Learned estimates of DFT results for possibly hypothetical materials (not simulated directly)

an ML model of a dielectric-dependent hybrid+SOC run on β-(AlxGa1−x)2O3 (x = 0.75)/β-Al0.5In0.25Ga1.25O3 heterostructure, (−201) orientation, at the in-plane lattice constant of β-Al0.25Ga1.75O3 (remark: this method failed a lab check) finished: valence band lineup (β-Al1.5Ga0.5O3 measured from β-Al0.5In0.25Ga1.25O3) = -0.53 eV
an ML model of a dielectric-dependent hybrid+SOC run on LaAl0.5Y0.5O3/Ba0.5Ca0.5Zr0.25Hf0.75O3 on PbSnO3(001) (remark: this method failed a lab check) finished: valence band lineup (LaAl0.5Y0.5O3 measured from Ba0.5Ca0.5Zr0.25Hf0.75O3) = 0.49 eV
an ML model of a dielectric-dependent hybrid+SOC run on NaTaxSb1−xO3 (x = 0.25)/SrxPb1−xTiO3 (x = 0.5) heterostructure, (001) orientation, at the in-plane lattice constant of PbTiO3 (remark: this method failed a lab check) finished: valence band lineup (NaTa0.25Sb0.75O3 measured from Sr0.5Pb0.5TiO3) = -1.69 eV
an ML model of a dielectric-dependent hybrid+SOC run on LaScO3/Ba0.5Sr0.5Sn0.75Ge0.25O3 heterostructure, (001) orientation, at the in-plane lattice constant of SrZrO3 (remark: this method failed a lab check) finished: valence band lineup (LaScO3 measured from Ba0.5Sr0.5Sn0.75Ge0.25O3) = 0.32 eV
an ML model of a dielectric-dependent hybrid+SOC run on CaSnO3/Ba0.5Pb0.5Sn0.25Ti0.75O3 on KTa0.75Nb0.25O3(001) (remark: this method failed a lab check) finished: valence band lineup (CaSnO3 measured from Ba0.5Pb0.5Sn0.25Ti0.75O3) = -1.43 eV
an ML model of a dielectric-dependent hybrid+SOC run on CaHfO3/CaTiO3 heterostructure, (001) orientation, at the in-plane lattice constant of BaHf0.5Ge0.5O3 (remark: this method failed a lab check) finished: valence band lineup (CaHfO3 measured from CaTiO3) = -0.60 eV
an ML model of a dielectric-dependent hybrid+SOC run on BaxPb1−xTiO3 (x = 0.5)/SrHfO3 heterostructure, (001) orientation, at the in-plane lattice constant of LaLuO3 (remark: this method failed a lab check) finished: valence band lineup (Ba0.5Pb0.5TiO3 measured from SrHfO3) = 1.20 eV
an ML model of a dielectric-dependent hybrid+SOC run on β-(InxGa1−x)2O3 (x = 0.25)/β-AlGaO3 heterostructure, (001) orientation, at the in-plane lattice constant of β-Al0.5In0.5GaO3 (remark: this method failed a lab check) finished: valence band lineup (β-In0.5Ga1.5O3 measured from β-AlGaO3) = 0.13 eV